## SnGe4O9 in C2
ML-r2SCAN+rVV10 results
effective mass of a hole (m*h): 4.2 m₀

## BeZrF6 in Pnma
ML-r²SCAN results
effective mass of a hole (m*h): 9.2 m₀

## ordered Rb0.5Na0.5InBr3 in R3
ML-r2SCAN+rVV10 results
effective mass of a hole (m*h): 1.61 m₀

## BaY2Ti3O10 in P21/m
ML-r²SCAN results
effective mass of a hole (m*h): 3.9 m₀

## Ba3Ge2As2O13 in P-1
ML-r²SCAN results
effective mass of a hole (m*h): 9.4 m₀

## In12Al3BiP16 in I-43m, carriers: holes
ML-HSE06 with spin-orbit coupling where it matters, averaged at 300 K, over all directions results
average hole effective mass (HSE06): 0.76 m₀

## K4(S2)(CO3) in Pm
ML-r²SCAN results
effective mass of a hole (m*h): 5.4 m₀

## BeCdSi2As4 in I-4
ML-r²SCAN results
effective mass of a hole (m*h): 0.38 m₀

## Ca2TaTi3MoO12 in P-3m1
ML-r2SCAN+U results
effective mass of a hole (m*h): 6.9 m₀

## Rb2PuF7 in C2/c
ML-r2SCAN+U results
effective mass of a hole (m*h): 31.9 m₀

## Tl3ThCl7 in Cm
ML-r2SCAN+rVV10 results
effective mass of a hole (m*h): 1.89 m₀

## (PH4)2Sb(C2O4)Br3·2H2O in P2_1/m
ML-r2SCAN+U+rVV10 results
effective mass of a hole (m*h): 3.9 m₀

## Ge11H16Cl3N3OV in P2_1
ML-r2SCAN+rVV10 results
effective mass of a hole (m*h): 18.6 m₀

## Sm2Gd4Cu4Se8O29 in Pna2_1
ML-r²SCAN results
effective mass of a hole (m*h): 10.8 m₀

## K6Hf2TiTe6Cl3 in P-31m
ML-r2SCAN+rVV10 results
effective mass of a hole (m*h): 2.97 m₀

## Rb3YF6 in I4/mmm
ML-r²SCAN results
effective mass of a hole (m*h): 5.4 m₀